Machine-learning estimates (not simulated directly)

formula  space group  system  theory  remark  result
B6 Rh21 Sb2  Fm3̄m  (211) surface plane  ML-RPBE  -  adsorption energy of H by RPBE -0.5 eV
a-In₇₉H₂₁ (at.%, density 1.807 g/cm³)  -  -  ML-r2SCAN+rVV10  a learned potential made the glass  Young's modulus 39 GPa
Sn3 Ta3 Th1 W3  P4/nmm  (110) surface plane  ML-r²SCAN  -  work function 4.2 eV
Mn1 Rh1 Zn2  P3̄m1  -  ML-r²SCAN  -  formation energy -0.3 eV per atom
B2 O5 Ti1  C2/c  (001) surface plane  ML-r²SCAN  -  surface energy 0.5 J/m²
GdCo4In  F-43m  -  ML-r²SCAN  -  predicted band gap 0.0 eV
Sn(100) on MgCO3(10−14) (calcite structure)  -  -  ML-r2SCAN+rVV10 with HSE06 band edges  -  electron barrier 2.7 eV
amorphous Al64Ti36 oxide  -  -  ML-r2SCAN+rVV10  a learned potential made the glass  Young's modulus 148 GPa
Cu4 Rh5 V1  P4/mmm  -  ML-r²SCAN  -  plasma frequency 4.9 eV
Ir8 Na9 O24  P1̄  (102) surface plane  ML-r²SCAN  -  work function 4.8 eV
interface of KTaO₃ with NaₓAg₁₋ₓTaO₃ (x = 0.5), coherently strained to (001)-oriented K₀.₅Ag₀.₅TaO₃  -  -  an ML model of a dielectric-dependent hybrid with spin–orbit coupling  this method failed a lab check  hole barrier from the first layer into the second -0.5 eV
Cu2 In2 Pd2 Ta1 Zr1  P4̄m2  -  ML-r²SCAN  -  formation energy -0.3 eV per atom